Compound; Symmetry; Method; Elastic shear modulus [GPa]
TiGe4O10; No. 113; ML-r²SCAN+rVV10; 132